Machine-learning estimates for real and hypothetical materials (not simulated directly):

When TiGe₂(010) on BaS₃(001) is calculated with ML-r2SCAN+rVV10 (remark: this method failed a lab check), the work of separation is 1.46 J/m².

We ran ML-r2SCAN on GdPt₂O₄N (P4/mmm, tetragonal) and found that its shear modulus is 64 GPa.